Q: What does ML-r2SCAN+rVV10 give for Ir(001) on KCl(001) (rock salt structure) (remark: this method failed a lab check)?
A: The ideal work of separation is 0.5 J m⁻².

Q: What does ML-r2SCAN+rVV10 give for SrVO3 (110) with a Ni (111) overlayer (remark: this method failed a lab check)?
A: The ideal work of separation is 1.5 J m⁻².

Task: estimate the ML-r2SCAN+rVV10 result for V2C (111) with a Pb (111) overlayer (remark: this method failed a lab check).
Answer: ideal work of separation 2.0 J m⁻²

Q: What does ML-r2SCAN+rVV10 give for BaWO4 (101) with a NiAl (110) overlayer (remark: this method failed a lab check)?
A: The ideal work of separation is 0.6 J m⁻².

Task: estimate the ML-r2SCAN+rVV10 result for Ta(110) on Al-ended V2AlC(0001) (211 MAX structure) (remark: this method failed a lab check).
Answer: ideal work of separation 4.3 J m⁻²

Task: estimate the ML-r2SCAN+rVV10 result for AlF3 (01−12) with a Hf (0001) overlayer (remark: this method failed a lab check).
Answer: ideal work of separation 1.2 J m⁻²

Task: estimate the ML-r2SCAN+rVV10 result for Sc2Si2O7 (111) with a Sr (111) overlayer (remark: this method failed a lab check).
Answer: ideal work of separation 1.0 J m⁻²

Task: estimate the ML-r2SCAN+rVV10 result for CuPd(110) on B-ended ScB2(0001) (aluminium diboride structure) (remark: this method failed a lab check).
Answer: ideal work of separation 4.4 J m⁻²

Q: What does ML-r2SCAN+rVV10 give for V-terminated V3Si (001) with a TiN (001) overlayer (remark: this method failed a lab check)?
A: The ideal work of separation is 2.7 J m⁻².

Q: What does ML-r2SCAN+rVV10 give for CuAu(101) on ZrO2(001) (baddeleyite structure) (remark: this method failed a lab check)?
A: The ideal work of separation is 1.0 J m⁻².

Q: What does ML-r2SCAN+rVV10 give for VN (001) with an Ag (111) overlayer (remark: this method failed a lab check)?
A: The ideal work of separation is 1.3 J m⁻².

Task: estimate the ML-r2SCAN+rVV10 result for InTaO4 (−111) with a Ta (110) overlayer (remark: this method failed a lab check).
Answer: ideal work of separation 2.7 J m⁻²

Task: estimate the ML-r2SCAN+rVV10 result for Y(0001) on TiAl-ended Ti3AlN(111) (antiperovskite structure) (remark: this method failed a lab check).
Answer: ideal work of separation 3.1 J m⁻²

Q: What does ML-r2SCAN+rVV10 give for Cd(0001) on Nb-ended NbB2(0001) (aluminium diboride structure) (remark: this method failed a lab check)?
A: The ideal work of separation is 3.0 J m⁻².

Task: estimate the ML-r2SCAN+rVV10 result for NaCl (001) with a Tl (0001) overlayer (remark: this method failed a lab check).
Answer: ideal work of separation 0.3 J m⁻²

Task: estimate the ML-r2SCAN+rVV10 result for Cu(111) on CdF2(111) (fluorite structure) (remark: this method failed a lab check).
Answer: ideal work of separation 0.8 J m⁻²